ML estimates for real and hypothetical materials (not first-principles results).

At the ML-r²SCAN, quasi-harmonic to first order level, the strontium copper silicide SrCu$_{2}$Si$_{2}$ (#139) shows a r²SCAN orientation-averaged coefficient of linear thermal expansion at 300 K of 14.6 ppm/°C.